Surrogate-model predictions for materials that may not exist:

ML-r2SCAN meta-GGA run on VMo intermetallic [#225], neutral Mo vacancy defect, Mo-rich finished: defect formation energy = 3.69 eV
ML-r2SCAN meta-GGA run on cesium actinium plutonium oxide (Cs2AcPuO6) [#225] finished: hole mass = 2.67 m_e